1. Ta2ZnPt (Cmmm): ML-r²SCAN elastic stiffness constant C13 154 GPa
2. Si2InNi (P21/m): ML-r²SCAN elastic stiffness constant C13 69 GPa
3. rhombohedral FeNi2Sn4 (R-3m, rhombohedral): ML-r²SCAN elastic stiffness constant C13 61 GPa
4. monoclinic Tl6W2O (P2_1/c, monoclinic): ML-r²SCAN elastic stiffness constant C13 29 GPa
5. rhombohedral Y3Rh7Au2 (R-3m, rhombohedral): ML-r²SCAN elastic stiffness constant C13 114 GPa
6. monoclinic Zn2Si2SbP3 (C2, monoclinic): ML-r2SCAN+rVV10 and r2SCAN elastic stiffness constant C13 50 GPa
7. orthorhombic BaYTiNi3As3 (Amm2, orthorhombic): ML-r²SCAN elastic stiffness constant C13 63 GPa
8. Sr2Ir2ZnGe3 (Cm): ML-r²SCAN elastic stiffness constant C13 46 GPa
9. monoclinic Pt4CrSi3 (Cm, monoclinic): ML-r²SCAN elastic stiffness constant C13 134 GPa
10. LaPd (Pnma): ML-r²SCAN elastic stiffness constant C13 57 GPa
11. tetragonal CaAu2F8 (I422, tetragonal): ML-r²SCAN elastic stiffness constant C13 30 GPa
12. tetragonal Nb4WIr5 (P4/mmm, tetragonal): ML-r²SCAN elastic stiffness constant C13 210 GPa
13. tetragonal MgBeSn2P4 (I-4, tetragonal): ML-r2SCAN+rVV10 elastic stiffness constant C13 52 GPa
14. triclinic Mn3ZnFe4As5O23 (P-1, triclinic): ML-r2SCAN+U elastic stiffness constant C13 92 GPa
15. NbAg3Te5Rh3S8 (R-3m): ML-r²SCAN elastic stiffness constant C13 48 GPa
16. monoclinic HfZr2VAs4Pd7 (Pm, monoclinic): ML-r²SCAN elastic stiffness constant C13 112 GPa